Machine-learning estimates, not calculations

crystal & theory & remark & W_sep [J m-2] \\
\hline
Pm-3m FeNi3(111) on R32 Ni3Se2(10-11) & surrogate r2SCAN+rVV10 & - & 2.4 \\
rhombohedral PdCoO2(01-12) on rhombohedral RbLuSe2(10-14) & surrogate r2SCAN+rVV10 & this method failed a lab check: work of separation & 0.7 \\
Fm-3m Al(100) on P-6m2 NbN(10-10) & surrogate r2SCAN+rVV10 & - & 3 \\
Ni(001) on HfSiO4(100) & surrogate r2SCAN+rVV10 & this method failed a lab check: a work of adhesion's change between two substrates & 1.3 \\